Approximate values: calculated results with some random noise added.

For the W Σ5(310) GB with B inserted into cavity 1, the average segregation energy per defect at the approximate r²SCAN (Ansatz, on a learned potential's structure, coarse mesh) level of theory is -4.5 eV.
The short answer is that the approximate r²SCAN average segregation energy per defect for a Ru (10-15) grain boundary with interstitial C at sites 1 and 3 and substitutional O at the tight site is -1.62 eV.
In this work, the average segregation energy per defect for a Σ13(134) grain boundary in Cu with O for its roomy atom and its tight atom taken out at the approximate r²SCAN level is about -0.97 eV.
As for the S-doped Cu Σ9(114) grain boundary (S replacing Cu at the open site), the average segregation energy per defect with approximate r²SCAN (Ansatz, relaxing) comes out at -0.53 eV.
Approximate r²SCAN (Ansatz, on a learned potential's structure, grain ang: 18, mesh ang: 40, relaxed ang: 12) | a Σ9(114) W grain boundary with the atom at the expanded site removed | average segregation energy per defect | -3.52 eV
For the average segregation energy per defect of a Σ27(115) grain boundary in Co with O at interstitial site 1, approximate LDA (VASP, mesh ang: 32) yields about -0.14 eV.
What does approximate r²SCAN (VASP, on a learned potential's structure, coarse mesh) give for the average segregation energy per defect of Rh Σ11(113) GB + H (interstitial, site 1)? about -0.25 eV.
The average segregation energy per defect that approximate r²SCAN (VASP, on a learned potential's structure, cutoff ev: 450, mesh ang: 32, semicore: True) assigns to a (11-23) grain boundary in ruthenium with sulfur occupying interstitial position 2 is -2.3 eV.
Going by approximate LDA (Quantum ESPRESSO, on a learned potential's structure), the average segregation energy per defect for a Σ3(112) grain boundary in Mo with O at interstitial site 2 and substitutional O at the tight site in a 2-fold supercell should be about -1.69 eV.
For reference, the approximate r²SCAN (VASP, on a learned potential's structure, mesh ang: 27) average segregation energy per defect for the Cu Σ5(100) twist GB containing a vacancy at the expanded site is -0.5 eV.
Within approximate HSE06 (Ansatz, on a learned potential's structure, mesh ang: 24), the average segregation energy per defect for a Σ3(112) W grain boundary co-doped with H at interstitial position 1 and Si on the large-volume W site (3-fold cell) comes to about -0.35 eV.
The entry for a Σ9(114) boundary in tungsten with oxygen occupying interstice 1 in a simulation cell 2 times the base size records the approximate HSE06 (Ansatz, on a learned potential's structure, coarse mesh) average segregation energy per defect as about -2.4 eV.
For a system consisting of Rh Σ11(113) GB + P (interstitial, site 1), the approximate r²SCAN (Ansatz, on a learned potential's structure, grain ang: 18, mesh ang: 48, relaxed ang: 10) average segregation energy per defect is -0.6 eV.
For the average segregation energy per defect for a Σ5(310) grain boundary in W with B in hole 1, in a 2-fold cell, the approximate r²SCAN value is -4.51 eV.
For a (10-11) grain boundary in ruthenium with carbon occupying interstitial position 1, we find the approximate r²SCAN (Ansatz, on a learned potential's structure, coarse mesh) average segregation energy per defect to be about -0.14 eV.
At the approximate r²SCAN level, the average segregation energy per defect for the Σ11(332) Cu GB co-doped with S at the small-volume substitutional site and O at interstitial position 1 is -0.9 eV.
Based on approximate HSE06 (Ansatz, on a learned potential's structure, mesh ang: 24), the average segregation energy per defect for a Σ3(111) molybdenum grain boundary with sulfur segregated to interstitial site 1 is estimated at about -2.90 eV.
Approximate r²SCAN puts the average segregation energy per defect for the Mo Σ11(332) GB with O substituted at its most open site at about -0.8 eV.
